These calculated values have been blurred a little, so none is exact

* HfO2 in P21/c, N migration by the vacancy mechanism, monoclinic, on O's site, paired with a vacancy of O, charge +1: approximate DFT (r2SCAN) migration barrier along [1 1̄ 0] 1.83 eV